Crystal, Space group, Case, Functional, Remark, Result
Ta₃Au on InAs(110), -, -, ML-DFT (r2SCAN), -, interfacial energy per unit area (γ_int) 0.77 J m⁻²
monolayer MoS2 on NbS2, -, -, ML-r²SCAN+rVV10, -, work per unit area to rigidly separate the interface 0.32 J m⁻²
Tl3VO4, Imm2, -, ML-DFT (r2SCAN), without LO-TO splitting, top zone-centre optical mode 823 cm-1
calcium molybdenum selenide Ca₃MoSe₆, "P2₁/c, no. 14", -, ML-DFT (r2SCAN), -, static relative permittivity 36.1
Ba₃NiGa₅ intermetallic, "P-62m, no. 189", -, ML-DFT (r2SCAN), -, incompressibility 37.0 GPa
HfNiRhAl intermetallic, "F-43m, no. 216", (311) slab, ML-DFT (r2SCAN), -, electron work function 3.92 eV
Pt(111) contact to monolayer Bi₂Te₃, -, -, ML-r²SCAN+rVV10 with HSE06 band edges, this method failed a lab check, electron barrier height -0.46 eV
thorium protactinium carbide Th₃PaC₄, "C2/m, no. 12", (001) slab, ML-DFT (r2SCAN), -, energy of nitrogen adsorption with the regularized-restored SCAN (r²SCAN) functional -1.90 eV
AlP/Al₀.₉₃₇₅Ga₀.₀₆₂₅As₀.₉₃₇₅P₀.₀₆₂₅ heterojunction (substrate: GaAs(001)), -, -, ML-HSE06 + SOC, this method failed a lab check, valence band offset ΔEv (positive if lower in Al₀.₉₃₇₅Ga₀.₀₆₂₅As₀.₉₃₇₅P₀.₀₆₂₅) -0.36 eV
Hf3B4, Immm, "neutral Hf vacancy, Hf-rich", ML-DFT (r2SCAN), -, E_f 4.92 eV
strontium gold antimonide Sr₂Au₃Sb, "C2, no. 5", -, ML-DFT (r2SCAN), -, G 20.2 GPa
ReSi on BAs(110), -, -, ML-DFT (r2SCAN), -, interfacial energy per unit area (γ_int) 1.68 J m⁻²
KₓAg₁₋ₓNbO₃ (x = 0.5)/BaSnO₃ heterojunction (substrate: KNbO₃(001)), -, -, an ML model of a dielectric-dependent hybrid + SOC, this method failed a lab check, valence band offset ΔEv (positive if lower in BaSnO₃) 0.85 eV
calcium lead fluoride Ca₂PbF₆, "P-31m, no. 162", temperature: 300 K, ML-DFT (r2SCAN), -, isotopically pure lattice thermal conductivity 1.93 W/mK
terbium gallium selenide TbGaSe₃, "Pm, no. 6", temperature: 300 K, ML-r²SCAN+rVV10, -, isotopically pure lattice thermal conductivity 2.13 W/mK
Cu₂GeTe₃(010)/PtS₂(0001) interface, -, -, ML-r²SCAN+rVV10, this method failed a lab check, work of interfacial separation 0.26 J m⁻²